Learned estimates of DFT results (not calculations):

[ML-r²SCAN+SOC] Li₃Ag₂Br₅ in C2/m, #12: conduction spin splitting coefficient α = 0.0000 eV Å